Machine-learning estimates, not calculations

With ML-estimated HSE, we obtain for the (Cu_i + Cu_i) complex in α-aluminum(III) oxide (R-3c) a complex binding energy for (Cu_i-Cu_i)^{4+} formed from Cu_i^{2+} + Cu_i^{2+} (energy released on pairing) of -1 eV.
With ML-estimated HSE, we obtain for the (Nb_Y + Zn_Y) complex in cubic yttrium sesquioxide (Ia-3) a complex binding energy for (Nb_Y-Zn_Y)^{+} formed from Nb_Y^{2+} + Zn_Y^{-} (energy released on pairing) of 0.95 eV.
With ML-predicted HSE, we obtain for the (Hf_Ti + F_i) complex in anatase titanium(IV) oxide (I41/amd) a complex binding energy for neutral pair from neutral constituents (energy released on pairing) of 0.06 eV.
Calculations on strontium interstitial migration in tungsten(IV) selenide (P63/mmc) (bulk 2H, +2 charge state) with ML-r²SCAN yield a migration barrier of 1.65 eV.
With estimated HSE, we obtain for the (In_Hf + O_i) complex in baddeleyite-type hafnium(IV) oxide a complex binding energy for Fermi level at the host's own trapped hole's level (energy released on pairing) of 0.45 eV.
Calculations on the (Pt_C + S_C) complex in β-carborundum with surrogate HSE yield a complex binding energy for (Pt_C-S_C)^{2+} formed from Pt_C^{0} + S_C^{2+} (energy released on pairing) of 0.14 eV.
Calculations on the (B_Si + Sn_Hf) complex in hafnium(IV) silicate (I41/amd) with ML-HSE (remark: shallow levels aren't counted) yield a transition level ε(−/0) measured from the VBM of 1.13 eV.
Calculations on N on O's site next to S on O's site in rhombohedral LaAlO3 (R-3c) with surrogate HSE yield a complex binding energy for EF at midgap (energy released on pairing) of 0.09 eV.
Calculations on a vacancy of Mo next to interstitial Ni in 2H-MoS2 (P63/mmc) with ML-HSE (remark: shallow levels aren't counted) yield a transition level ε(2−/−) measured from the VBM of 0.79 eV.
With estimated HSE, we obtain for the (Si_O + H_i) complex in antiferrodistortive strontium titanium trioxide a complex binding energy for (Si_O-H_i)^{5+} formed from Si_O^{4+} + H_i^{+} (energy released on pairing) of 0.21 eV.
Calculations on the (Cl_S + F_S) complex in tungstenite (tungsten(IV) sulfide) (P63/mmc) with ML-estimated HSE yield a complex binding energy for (Cl_S-F_S)^{+} formed from Cl_S^{+} + F_S^{0} (energy released on pairing) of 0.25 eV.
Calculations on Cd on Al's site next to a vacancy of Al in wurtzite AlN (P63mc) with ML-predicted HSE yield a complex binding energy for (Cd_Al-V_Al)^{4-} formed from Cd_Al^{-} + V_Al^{3-} (energy released on pairing) of -1.28 eV.